triclinic Sn$_3$Be$_2$S$_3$F$_{10}$ (#1)
functional: ML-HSE06 hybrid DFT
clamped-ion dielectric permittivity ε(∞): 3.0

triclinic Na$_8$Ti$_8$O$_{31}$ (sodium titanium oxide) (#1)
functional: ML-r2SCAN meta-GGA
ε$_{elec}$ from r2SCAN: 3.4

Mg9AlInSb3P5 (R3)
functional: ML-HSE06+D3
clamped-ion dielectric permittivity ε(∞): 9

tetragonal CuZn$_2$AlSe$_4$ (copper zinc aluminum selenide) (#82)
functional: ML-r²SCAN and r²SCAN+rVV10
clamped-ion dielectric permittivity ε(∞): 6.8

orthorhombic Ba$_2$Al$_2$O$_5$ (barium aluminum oxide) (#55)
functional: ML-HSE06 hybrid DFT
clamped-ion dielectric permittivity ε(∞): 3.4

triclinic ZnWO$_4$ (zinc tungsten oxide) (#1)
functional: ML-HSE06 hybrid DFT
clamped-ion dielectric permittivity ε(∞): 4.2

rhombohedral CuZn$_2$Sr$_6$As$_6$O$_{24}$ (#148)
functional: ML-HSE06 hybrid DFT
clamped-ion dielectric permittivity ε(∞): 3.2

TmCrTeO6 (P-31c)
functional: ML-HSE06 hybrid DFT
clamped-ion dielectric permittivity ε(∞): 3.9

orthorhombic Pt$_3$GeO$_8$ (#71)
functional: ML-r2SCAN meta-GGA
clamped-ion dielectric permittivity ε(∞): 8

monoclinic C$_{14}$H$_{18}$Cl$_3$NO$_2$S (#4)
functional: ML-HSE06 hybrid DFT
clamped-ion dielectric permittivity ε(∞): 2.6

orthorhombic CaBr$_2$ (calcium bromide) (#52)
functional: ML-r²SCAN and r²SCAN+rVV10
clamped-ion dielectric permittivity ε(∞): 3.1

orthorhombic Mg$_2$HfAs$_2$SO$_{12}$ (#65)
functional: ML-r2SCAN meta-GGA
ε$_{elec}$ from r2SCAN: 3.5

orthorhombic In$_2$Pr$_2$Ge$_3$O$_{12}$ (#19)
functional: ML-PBE0
clamped-ion dielectric permittivity ε(∞): 3.4

TmInBi2O6 (P-6c2)
functional: ML-HSE06, on the structure from r²SCAN
optical dielectric constant ε$_∞$ calculated with HSE06: 4.9

trigonal KTh$_2$Sb$_3$ (potassium thorium antimonide) (#164)
functional: ML-HSE06 hybrid DFT
clamped-ion dielectric permittivity ε(∞): 12

MgBe3S4 (P-43m)
functional: ML-r²SCAN and r²SCAN+rVV10
clamped-ion dielectric permittivity ε(∞): 4.6

monoclinic Zr$_2$Ra$_8$Se$_9$O$_3$ (#5)
functional: ML-HSE06, on the structure from r²SCAN
optical dielectric constant ε$_∞$ calculated with HSE06: 4.7

Zn2PN3 (Cmc21)
functional: ML-r2SCAN meta-GGA
ε$_{elec}$ from r2SCAN: 5.1

rhombohedral Al$_3$CrS$_6$ (aluminum chromium sulfide) (#146)
functional: ML-r2SCAN meta-GGA
clamped-ion dielectric permittivity ε(∞): 7.3

weberite-type GaNiAg$_2$F$_7$
functional: ML-HSE06 hybrid DFT
clamped-ion dielectric permittivity ε(∞): 2.5

FrOH·H2O (Amm2)
functional: ML-r²SCAN and HSE06
clamped-ion dielectric permittivity ε(∞): 2.4

NaGa2CuHg4Te4Se4 (P-1)
functional: ML-r2SCAN meta-GGA
ε$_{elec}$ from r2SCAN: 10

orthorhombic Mg$_2$HfO$_4$ (magnesium hafnium oxide) (#62)
functional: ML-r2SCAN meta-GGA
ε$_{elec}$ from r2SCAN: 3.5

Ba2MgSn2O7 (Pc)
functional: ML-HSE06 hybrid DFT
clamped-ion dielectric permittivity ε(∞): 3.6